Estimates for ideal, clean interfaces

Task: estimate the surrogate r2SCAN+rVV10 result for RbYS₂(0001) with a tantalum diboride (0001) overlayer (remark: this method failed a lab check: work of separation).
Answer: interface separation energy 0.42 J/m^2